Estimates, from a fitted model

# ML-estimated energy of formation [eV per atom]; ML-estimated volume per atom [Å³/atom]; ML-estimated Young's modulus [GPa]; ML-estimated Debye temperature θ_D [K]; ML-estimated bulk modulus [GPa]
Hf5Tl4, -0.18 22.3 129 200 100
Sr4Sm6Te9Ru3Se10, -1.45 27.1 61 190 53
BaTiMoO6, -2.81 14.37 100 360 75
La2HgS4, -1.85 24.6 67 220 64
As2PtO6F2, -1.33 13.21 59 280 35.3
BaSeS3, -1.10 27.2 34.9 210 26.2
Pr3BrO4, -3.56 18.24 104 310 85
Hf2B, -0.56 15.99 245 350 158